Surrogate-model predictions

With ML-HSE06, we obtain for O(Zr)–Sc(Hf) in ordered Hf0.5Zr0.5O2 (space group Pc) (modeled as an ordered alloy) (remark: shallow levels aren't counted) a transition level ε(+1/0) measured down from the CBM of 4.19 eV. Calculations on a pair made of a tin dopant on a germanium site and vanadium at an interstitial site in zinc-blende Si0.5Ge0.5 (modeled as an ordered alloy) with ML-HSE06 (remark: shallow levels aren't counted) yield a transition level ε(+2/+1) measured from the VBM of 0.25 eV. Calculations on interstitial tellurium (Te(i)) diffusion in AlAs (space group F-43m) (zinc-blende, net charge 0) with ML-r²SCAN yield a migration barrier of 1.12 eV. Calculations on Al(Si)–Ga(Si) in zircon-type HfSiO4 with estimated HSE06 yield a binding energy Eb for Fermi energy at the conduction band edge (isolated defects minus complex) of -0.39 eV.